Learned estimates of DFT results for materials that may not exist (not first-principles results):

Task: estimate the ML-r2SCAN+rVV10 result for amorphous Sn₀.₆₁Ga₀.₁₈Al₀.₁₃In₀.₀₈O₁.₈₀₅ (remark: a learned potential made the glass).
Answer: formation energy relative to the pure elements -1.95 eV/atom